Values estimated by a neural network for possibly hypothetical materials.

With ML-r2SCAN+rVV10, we obtain for amorphous Si51B49 oxynitride with 39% N (remark: a learned potential made the glass) a formation energy per atom of -1.98 eV per atom. Calculations on the (100) surface of V2MnRu (P4/mmm) with ML-r2SCAN yield a work function of 3.72 eV.